These calculated values have been blurred a little, so none is exact.

The approximate r2SCAN+rVV10 with HSE06 band edges prediction for the valence band offset Ev(ZrNBr) − Ev(HfNI) of HfNI on ZrNBr (remark: this method failed a lab check: barrier for holes) is -1.68 eV.
For a system consisting of Ca_Al–Cu_i in α-aluminum oxide (remark: the host may rearrange around Ca_Al–Cu_i(-2)), the approximate HSE metastable transition level ε(−/2−) measured down from the CBM is about 0.88 eV.
This section concerns Zr on La's site in hexagonal La2O3 (P-3m1), whose transition level ε(+/−) measured from the VBM in approximate PBE0 is about 5.00 eV.
Here the energy of segregation from the germanium interior to the interface for substitutional Si on the Ge site at the GaAs/Ge(001) interface (incorporated dose: 0.78x10^14 at/cm2) is given by approximate r²SCAN as about -0.08 eV.
For a system consisting of the W(Fe) alloy at 600 K, the approximate r²SCAN segregation energy at the most favourable site is about -1.4 eV.
According to approximate r²SCAN, the minimum energy found with respect to the nearest pair for charge -1 and defect–defect distance 4.49 Å for S_O–Zn_Ga in β-gallium(III) oxide equals about 0.1 eV.
This section concerns Zn migration by the vacancy mechanism in Cu (Fm-3m, fcc, on Cu's site, paired with a vacancy of Cu), whose solute-vacancy binding energy (positive when binding is favorable) in approximate r²SCAN is 0.12 eV.
[approximate HSE] The transition level ε(0/−) measured from the VBM for a vacancy of Si next to interstitial F in diamond cubic Si (Fd-3m) is about 0.81 eV.
According to approximate HSE, the dopant energy at the interface relative to that in bulk GaN for Be in place of Ga or In at the interface of In0.25Ga0.75N on GaN(0001) (2.85×10¹⁴ per cm²) equals -0.21 eV.
Applied to SrS2 (100)/CaZn2As2 (10-11), approximate r2SCAN+rVV10 with HSE06 band edges gives the conduction band offset Ec(SrS2) − Ec(CaZn2As2) as -0.41 eV.
The approximate HSE number for the transition level ε(3+/2+) measured down from the CBM of B on Si's site next to N on O's site in alpha-quartz SiO2 (P3221) (remark: B_Si–N_O(+3) may not be converged; B_Si–N_O(+2) has rearranged away from the named sites; the host may rearrange around B_Si–N_O(+2); the host may rearrange around B_Si–N_O(+3)) is 7.6 eV.
